Machine-learning estimates for real and hypothetical materials (not simulated directly)

| Formula | Space group | Method | Formation enthalpy [eV atom⁻¹] |
|---|---|---|---|
| Sr₂SiS₄ | Fddd | ML-r2SCAN+rVV10 | -1.81 |